Values estimated by a neural network for materials that may not exist (not calculations)

Task: estimate the ML model of a dielectric-dependent hybrid with spin–orbit coupling result for the PbHfO$_{3}$/KTaO$_{3}$ heterojunction on a (001) LiSbO$_{3}$ substrate (remark: this method failed a lab check).
Answer: electron barrier from PbHfO$_{3}$ into KTaO$_{3}$ -0.36 eV

Task: estimate the ML-r2SCAN result for the interface between Ta$_{3}$Au and a-SiO$_{2}$ (remark: a learned potential made the glass).
Answer: unrelaxed work of separation 1.24 J m⁻²

Q: What does ML-LDA give for the (110) surface of Pd7Cu3 [P4/mmm]?
A: The workfunction is 5.35 eV.

Task: estimate the ML-r2SCAN result for BaSr6Ag2O [Immm].
Answer: unscreened plasma frequency 2.14 eV

Q: What does ML-r2SCAN+rVV10 give for Rh (001) in contact with SrHfO$_{3}$ (001) (orthorhombic perovskite type) (remark: this method failed a lab check)?
A: The work of separation is 1.80 J m⁻².

Q: What does ML-r2SCAN give for Y$_{2}$Au$_{8}$Ga [P$\bar{6}$2m]?
A: The estimated band-gap energy is 0.00 eV.

Q: What does ML-r2SCAN give for amorphous Fe70B25W5 (remark: a learned potential made the glass)?
A: The formation energy E$_{f}$ is 0.04 eV atom⁻¹.

Task: estimate the ML-r2SCAN result for amorphous SiO2/HfO2 with an oxide layer of 75% Ba and 25% Ca (remark: a learned potential made the glass; this method failed a lab check; the HfO2 is largely crystalline).
Answer: ΔVt -1.278 V

Task: estimate the ML-r2SCAN result for the Mn$_{4}$PbAs$_{2}$(02$\bar{2}$1) surface [R$\bar{3}$m].
Answer: workfunction 4.10 eV

Task: estimate the ML-r2SCAN+rVV10 with HSE06 band edges result for Pnnm FeAs$_{2}$ (010)/Pn$\bar{3}$m Cu$_{2}$O (110).
Answer: hole barrier from FeAs$_{2}$ into Cu$_{2}$O 0.03 eV

Task: estimate the ML-HSE06 result for the Bi$_{28}$Mo$_{2}$O$_{47}$(01$\bar{1}$) surface [P1] (from the bulk band edges).
Answer: ionization potential (IP) 4.80 eV

Task: estimate the ML-r2SCAN, averaged at 300 K, over all directions result for RbCdF3 [Pm-3m].
Answer: mean hole effective mass m$_{h}$* 1.12 m₀